Estimated by a model fitted to DFT

ML-estimated r²SCAN+rVV10 run on cubic LaMg3 (110) on an orthorhombic BaCO3 (101) substrate (remark: this method failed a lab check: work of separation) finished: separation work = 0.73 J/m^2